Estimates, from a fitted model

Each compound, then its ML-estimated energy of formation [eV/atom]
ScCrF₆, -3.58
HClO₂, -0.21
Pr₂CdO₄, -2.99
Gd₅Bi₃, -0.93
Nd3Si2S7, -1.76
cubic LiFeSe₂ (Fm-3m), -0.77
SnZn₅, -0.01
Rb₅Nb₃O₁₀, -2.59